- Sb$_2$Te$_2$S in #166, $\mathrm{Cl_{S}}$, in the growth that favours it most: ML-r2SCAN+rVV10 with HSE06 band edges (remark: further charges may be stable) defect formation energy E^f for a mid-gap Fermi level 0.5 eV
- Al$_{0.25}$Ga$_{0.75}$Sb/Al$_{0.8125}$Ga$_{0.1875}$Sb heterostructure grown on GaSb(001): ML-HSE06 + spin-orbit coupling (remark: this method failed a lab check) barrier height for electrons going from Al$_{0.25}$Ga$_{0.75}$Sb to Al$_{0.8125}$Ga$_{0.1875}$Sb 0.2 eV